Learned estimates of DFT results for known or invented materials (not first-principles results)

KPdRh3PtBi4 (P-1) | ML-r²SCAN+rVV10 | magnetic moment: 0.00 μB/atom